# Learned estimates of DFT results for real and hypothetical materials (not first-principles results)

[ML-r2SCAN+rVV10] AgBiMg2Te4 (I-42m): ΔEf = -0.5 eV per atom
[ML-r²SCAN] Y2Au–ZnTe(001) interface: interfacial energy = -0.9 J/m2
[ML-r²SCAN] Ba2Mg4YZn3 (P-4m2): plasma energy ħω_p = 3.2 eV
[ML-r2SCAN+U] Co10Hf3O16 (R-3m): electron band mass = 3 m_0
[ML-r²SCAN] Mo-doped Pd at 700 K: grain boundary segregation free energy = -0.2 eV
[ML-r2SCAN+rVV10] Sc(0001) bonded to TiSi2(001) (C49 type) (remark: this method failed a lab check): interface separation energy = 3.5 J/m2
[ML-r2SCAN on a learned potential's paths] MgSe2Zn (I-42d), V_Zn migration, ion charge: 2, path: the easiest: diffusion barrier = 1.0 eV
[ML-r²SCAN] Be5K4O9Ti (02-21) (P3): ionization potential = 4.0 eV